## Ba24Cr7WO48 (Cm)
ML-r²SCAN results
me*: 24.5 m_0

## non-crystalline Si–Sb–Te–S (13 at.% Si, 33 at.% Sb, 48 at.% Te and 6 at.% S)
an ML model of a learned potential results
density: 5.13 g/cm^3

## solid solution of thallium in silver at a temperature of 800 K
ML-r²SCAN results
intergranular segregation free energy: -0.23 eV

## Sr₇Li₂Se₇O₂₉ (Pmn2₁)
ML-HSE06 results
ε∞: 2.70

## non-crystalline Te–Se (15 at.% Te and 85 at.% Se)
ML-r2SCAN+D3 results
remark: a learned potential made the glass
estimated electronic band gap ignoring tail states: 1.35 eV

## ZrTiC (R3m)
ML-r²SCAN results
E_f: -0.71 eV per atom

## TaCr2 on AlGaSb2(110)
ML-r2SCAN with HSE06 band edges results
remark: this method failed a lab check
barrier height ΦBn: 0.40 eV

## Mg₂Mn₃Fe₄Ni₆W₃ (P4/mmm)
ML-r²SCAN results
estimated energy gap: 0.00 eV

## Al₂O₃–crystalline Mn₃AlC₄ interface, with 7 interfacial O atoms per nm²
ML-r²SCAN results
remark: a learned potential made the glass; this method failed a lab check
EWF: 4.64 eV

## Mn3SnBi (Pnma)
ML-r2SCAN+rVV10 results
plasma energy: 2.29 eV

## Mn₄Fe₃Zr₂(011̄) (P1̄)
ML-r²SCAN results
vacuum work function: 3.73 eV

## rubidium scandium double tungstate (RbScW₂O₈) (C2/m)
ML-r²SCAN results
static dielectric constant κ: 11.1